Estimated by a model fitted to DFT

α-Al2O3, Ga at a site normally held by Al and a single K interstitial on neighbouring sites
functional: estimated HSE06
remark: shallow levels aren't counted
+1/-1 ionization level above the VBM: 6.71 eV

cubic BAs (F-43m), Cl_As-Be_i complex
functional: estimated HSE06
remark: shallow levels aren't counted
distance of the +2/+1 level below the conduction band: 1.22 eV

diamond cubic Si (Fd-3m), interstitial H next to interstitial vanadium (V, which isn't a vacancy)
functional: estimated HSE06
E_b (neutral defects, energy cost of separating the pair): 2.19 eV

wurtzite GaN, Cd_Ga-N_i pair
functional: ML-predicted HSE06
remark: shallow levels aren't counted
ε(0/-1) above the valence band maximum: 2.66 eV

monoclinic HfO2, W_Hf substitutional defect and an interstitial Mn atom side by side
functional: estimated HSE06
reaction energy gain for W_Hf(-1) + Mn_i(-2) → W_Hf–Mn_i(-3): 0.9 eV

In0.5Ga0.5As, with In and Ga in alternate (001) planes (the real alloy is mostly random), nearest-neighbor pair of Zr replacing an In atom and Sr in place of one Ga atom
functional: ML-HSE06
neutral complex dissociation energy: 0.93 eV

wurtzite ZnO (P63mc), Al in place of one Zn atom paired with C substituting for O
functional: surrogate HSE06
remark: shallow levels aren't counted
ε(+1/0) above the valence band maximum: 1.19 eV

rutile stannic oxide, complex of the hydrogen interstitial and the vanadium interstitial
functional: surrogate HSE06
remark: shallow levels aren't counted
transition level above valence band (+2/+1): 2.34 eV

InGaZnO4 (P2/m), nearest-neighbour configuration of Hf on the In sublattice and the Te_O substitutional defect, an ordered alloy
functional: ML-estimated HSE06
remark: shallow levels aren't counted
location of ε(+5/+3) above the valence band edge: 0.15 eV

zinc-blende InP, B on In's site next to Ta on In's site
functional: surrogate HSE06
remark: shallow levels aren't counted
+2/+1 thermodynamic level (from VBM): 0.97 eV

Si2N2O, interstitial Mn in charge state 0, orthorhombic
functional: surrogate HSE06
migration barrier: 0.41 eV

3C-SiC (F-43m), substitutional chlorine on the carbon sublattice beside substitutional carbon on the silicon sublattice
functional: estimated HSE06
defect-pair binding energy for C_Si(0) + Cl_C(+2) → C_Si–Cl_C(+2): 2.16 eV